Machine-learned estimates follow: all values approximate what the named method would give, and none is a calculation or measurement. Some random noise has been added.

Modelling a vacancy decorated with one In on adjacent substitutional sites in diamond-cubic Ge with an interstitial platinum atom attached (remark: all defects neutral) with ML-estimated DFT-HSE06, one finds that the stepwise interstitial binding energy is 3.21 eV.
Result for the Liᵢ-Hf(Si) associate in diamond cubic silicon, ML-estimated DFT-HSE06 level, complex binding energy for neutral pair from neutral constituents (isolated defects minus complex): 0.03 eV.
The predicted binding energy E$_b$ for neutral pair from neutral constituents (positive if bound) for Ni on Si's site next to interstitial Ru in diamond cubic Si (Fd-3m), using ML-estimated DFT-HSE06, is 2.0 eV.
In the case of Au on Si's site next to Pd on Ge's site in zinc-blende SiGe (F-43m, an ordered alloy), the E_bind (neutral pair from neutral constituents, positive means attraction) from ML-estimated DFT-HSE06 is 0.6 eV.
With exchange and correlation described by ML-estimated DFT-HSE06, the interstitial-to-cluster binding energy for the complex formed when the chromium interstitial joins the Ga4V cluster in diamond cubic Si (Fd-3m) (remark: all defects neutral) is 2.2 eV.
System: a defect pair of a vacant Si site and a substitutional Au impurity at the Si site in zinc-blende Si0.5Ge0.5 (ordered alloy); functional: ML-estimated DFT-HSE06; binding energy (positive if they attract) (between neutral defects): 1.41 eV.
When an extra hydrogen atom between lattice sites attached to the vacancy-dopant cluster C4V in diamond-cubic Ge (remark: all defects neutral) is treated with ML-estimated DFT-HSE06, the interstitial-to-cluster binding energy is 3.1 eV.
The ML-estimated DFT-HSE06 data give the binding energy Eb for neutral pair from neutral constituents (positive = bound) for Sb on Si's site next to interstitial Pt in zinc-blende SiGe (F-43m, an ordered alloy) as about 0.7 eV.
With exchange and correlation described by ML-estimated DFT-HSE06, the complex binding energy (positive if bound) for neutral defects for the Ag-B pair (Ag_Ge–Bᵢ) in germanium (Ge) is about 2.3 eV.
This section concerns a dopant-vacancy complex of composition BAsV in diamond-cubic germanium, whose vacancy-dopant cluster binding energy (amount by which the neutral cluster lies below all its isolated neutral parts) in ML-estimated DFT-HSE06 is 1.6 eV.
The total vacancy-dopant binding energy obtained with ML-estimated DFT-HSE06 for the vacancy-dopant cluster SnBi2V in Si (remark: all defects neutral) is 4.3 eV.
Turning to vanadium on Ge's site next to interstitial S in diamond-cubic Ge (Fd-3m), the ML-estimated DFT-HSE06 binding energy E$_{b}$ for neutral pair from neutral constituents (energy cost of separating the pair) amounts to 1.17 eV.
Q: What is the ML-estimated DFT-HSE06 binding energy for neutral pair from neutral constituents (positive if bound) for a Na atom occupying a Ge lattice site adjacent to interstitial vanadium in zinc-blende SiGe (No. 216, ordered arrangement of the alloy atoms)? A: about 3.10 eV.
